Machine-learning estimates for materials that may not exist (not calculations):

ML-hybrid DFT (HSE06) gives orthorhombic RbK₂Au₃P₂ in No. 19 an estimated band gap of 1.59 eV. an ML model of a dielectric-dependent hybrid + spin-orbit coupling predicts that a LaScO₃/Na₀.₅Ag₀.₅Nb₀.₂₅Sb₀.₇₅O₃ heterostructure, coherently strained to (001)-oriented KNbO₃ (remark: this method failed a lab check) has an electron barrier from the first layer into the second of -3.36 eV. ML-DFT-PBEsol gives the (100) surface of CsRbS in Pnma a surface energy of 0.24 J/m². ML-r²SCAN+rVV10 gives the Zn–Hg antisite pair in rhombohedral ordered Hg₀.₂Zn₀.₈Se in No. 160 (charge: 0) an energy to exchange two nearby atoms of -0.15 eV. ML-DFT (r2SCAN) predicts that orthorhombic Y₃Zn₃Si in No. 44 has a plasma frequency of 2.99 eV. ML-hybrid DFT (HSE06) predicts that monoclinic Sr₂V₆O₁₃ in No. 12 has an electronic permittivity of 5.44. ML-r²SCAN+U gives Sc12Cu6O25 in C2 an estimated band gap of 0.32 eV. ML-hybrid DFT (HSE06) predicts that chlorine incorporated on the selenium sublattice in trigonal InPtSe₃ in No. 162 (remark: further charges may be stable) has a transition level above valence band (+1/0) of 0.59 eV. ML-DFT (r2SCAN) predicts that a (303̄2)-oriented surface of hexagonal GaLa₂Cu₆ in No. 191 has a surface energy of 1.11 J/m². ML-DFT (r2SCAN) gives GdHfF7 in Pcca a formation energy of -3.92 eV per atom. ML-r²SCAN+rVV10 with HSE06 band edges predicts that arsenic incorporated on the sulfur sublattice in orthorhombic Ba₂BiInS₅ in No. 36 (remark: further charges may be stable) has a transition level above valence band (0/-1) of 0.68 eV. ML-DFT (r2SCAN) predicts that trigonal Pt₂Zn₂Ga in No. 164 has an estimated band gap of 0.00 eV. ML-r²SCAN+U and HSE06 gives trigonal Cr₄Ge₂O₉Cl₂ in No. 150 a static dielectric constant of 6.6. ML-DFT (r2SCAN) predicts that orthorhombic HfZr₂O₆ in No. 61 has an estimated band gap of 4.46 eV. ML-r²SCAN+rVV10 predicts that amorphous 25.7Nb₂O₅–17.1La₂O₃–34.3HfO₂–22.9TiO₂ (mol%) (remark: a learned potential made the glass) has a Young's modulus of 97 GPa. ML-r²SCAN with hybrid band edges gives amorphous Al0.6Pr0.4O1.09N0.27 on GaN (remark: a learned potential made the glass; this method failed a lab check; 4f levels left out) an electron barrier of 1.66 eV.